Estimates for ideal, clean interfaces

compound  method  remark  work of separation [J/m²]
Im-3m Na(110) on R-3c Ga2O3(10-11)  surrogate r²SCAN+rVV10  this method failed a lab check: work of separation  1.5
Fm-3m ErSb(100) on Pn-3m Cu2O(111)  surrogate r²SCAN+rVV10  this method failed a lab check: work of separation  1.7
PtTe2(0001) [P-3m1]/AgAuF4(112) [I4/mcm] stack  surrogate r²SCAN+rVV10  this method failed a lab check: work of separation  0.5
R-3m KLaTe2(0001) on P2/c InTaO4(010)  surrogate r²SCAN+rVV10  -  0.3
Im-3 IrAs3(100) on F-43m ZnTe(100)  surrogate r²SCAN+rVV10  -  0.8
C2/m CuAl(10-1) on Pm-3m CoAl(100)  surrogate r²SCAN+rVV10  -  5.3
Fm-3m GeTe(110) on P21/c Pb2O3(10-1)  surrogate r²SCAN+rVV10  -  1.3
TaSe3(10-2) [P21/m]/LiI(110) [Fm-3m] stack  surrogate r²SCAN+rVV10  this method failed a lab check: work of separation  0.2
CuAl(11-2) [C2/m]/WSi2(101) [I4/mmm] stack  surrogate r²SCAN+rVV10  -  2.9
Pd(111) [Fm-3m]/CuGaS2(101) [I-42d] stack  surrogate r²SCAN+rVV10  this method failed a lab check: work of separation  1.8
Pm-3m SrZrO3(110) on P63mc CdS(11-20)  surrogate r²SCAN+rVV10  -  0.7
Ta3Al2C(100) [P4132]/WB(001) [I41/amd] stack  surrogate r²SCAN+rVV10  -  4.3
YGe3(010) [Cmcm]/LaCuOS(101) [P4/nmm] stack  surrogate r²SCAN+rVV10  this method failed a lab check: work of separation  1.8
ScAl3(111) [Pm-3m]/PtSe2(0001) [P-3m1] stack  surrogate r²SCAN+rVV10  -  1
Ir4Si5(100) [P21/m]/In(001) [I4/mmm] stack  surrogate r²SCAN+rVV10  -  1.8
Co2MnAl(100) [Fm-3m]/TiAl(110) [P4/mmm] stack  surrogate r²SCAN+rVV10  -  4.9
Im-3m K(110) on Fm-3m La(111)  surrogate r²SCAN+rVV10  -  0.6
ScGe2(010) [Cmcm]/Al(111) [Fm-3m] stack  surrogate r²SCAN+rVV10  -  1.9
TiB2(10-12) [P6/mmm]/OsAl2(001) [I4/mmm] stack  surrogate r²SCAN+rVV10  this method failed a lab check: work of separation  3.8
Al(111) [Fm-3m]/MgB2(10-11) [P6/mmm] stack  surrogate r²SCAN+rVV10  -  2
LiGa(111) [Fd-3m]/AlP(110) [F-43m] stack  surrogate r²SCAN+rVV10  this method failed a lab check: work of separation  0.9
GaAs(110) [F-43m]/Bi2Al4O9(010) [Pbam] stack  surrogate r²SCAN+rVV10  -  0.5
B-terminated AlB2(0001)/Tl(0001) interface  surrogate r²SCAN+rVV10  this method has passed no lab check, and failed one on pairs that react  1.3
CoGe2(201) [Cmce]/Sr(0001) [P63/mmc] stack  surrogate r²SCAN+rVV10  -  1.9